Machine-learning estimates, not calculations

According to ML-predicted hybrid DFT (HSE06), a C_O-Fe_i pair in monoclinic hafnium dioxide (space group P2_1/c) has a binding energy of the complex ((C_O-Fe_i)^•••••• from C_O^•••• + Fe_i^••, > 0 is attractive) of -0.62 eV.

At the estimated hybrid DFT (HSE06) level, Ag on Ga's site next to Cd on Ga's site in wurtzite GaN (space group P63mc) shows a binding energy of the complex ((Ag_Ga-Cd_Ga)^• from Ag_Ga^• + Cd_Ga^×, > 0 is attractive) of 0.31 eV.

At the ML-hybrid DFT (HSE06) level, a Hf_Al-Cl_i pair in rhombohedral lanthanum aluminum oxide shows a binding energy of the complex ((Hf_Al-Cl_i)^• from Hf_Al^• + Cl_i^×, > 0 is attractive) of 0.32 eV.

At the ML-predicted hybrid DFT (HSE06) level, an O_C-Cr_i pair in 4H-carborundum shows a binding energy of the complex (Fermi level at the conduction band minimum, > 0 is attractive) of 1.71 eV.

At the ML-predicted hybrid DFT (HSE06) level, Ta on Mo's site next to interstitial Ni in 2H-MoS2 (space group P63/mmc) shows a binding energy of the complex (Fermi level in the middle of the gap, > 0 is attractive) of 0.53 eV.

According to ML-predicted hybrid DFT (HSE06), a K_i-O_i pair in quartz (silicon dioxide) (space group P3_221) has a binding energy of the complex ((K_i-O_i)′ from K_i^• + O_i′′, > 0 is attractive) of 3.01 eV.

According to ML-estimated hybrid DFT (HSE06), a Cr_i-O_i pair in diamond cubic elemental silicon (space group Fd-3m) has a binding energy of the complex ((Cr_i-O_i)^• from Cr_i^• + O_i^×, > 0 is attractive) of 0.53 eV.

At the ML-hybrid DFT (HSE06) level, a Ca_Ga-Li_i pair in zinc blende gallium(III) arsenide shows a binding energy of the complex (neutral defects, > 0 is attractive) of 1.78 eV.